formula; symmetry; system; method; work function φ [eV]
Ta8Pd; No. 139; (210) face; ML-r2SCAN+rVV10; 4.17
Cs7ZnFe2Ge14P14; No. 129; (203) face; ML-r2SCAN meta-GGA; 3.48
Sc7Au3N2; No. 65; (100) face; ML-r2SCAN meta-GGA; 3.12
FrGaP; No. 71; (001) face; ML-r2SCAN+rVV10; 1.64
Co7Ge; No. 130; (001) face; ML-r2SCAN+rVV10; 4.66
Ni3VTe2S2; No. 35; (021) face; ML-r2SCAN meta-GGA; 4.94
Nb6MoMn; I4/mmm; (100) surface; ML-r2SCAN meta-GGA; 4.47
NaCu2P2; No. 139; (103) face; ML-r2SCAN meta-GGA; 4.25
AlTi3N5; No. 6; (001) face; ML-r2SCAN meta-GGA; 4.87
PdBi5; No. 10; (10-1) face; ML-r2SCAN+rVV10; 4.10
Mg3Ir2Ag2; No. 166; (01-18) face; ML-r2SCAN meta-GGA; 4.15
MgAu6Sn; P4/mmm; (101) surface; ML-r2SCAN meta-GGA; 4.68
RuPd3; No. 221; (100) face; ML-r2SCAN meta-GGA; 4.83
Sc2CuAl3; No. 166; (01-12) face; ML-r2SCAN meta-GGA; 3.73
RbGd2H2S2; No. 166; (01-15) face; ML-r2SCAN meta-GGA; 2.42
Sr2AgAu3Sn4; No. 147; (10-10) face; ML-DFT (PBEsol); 3.48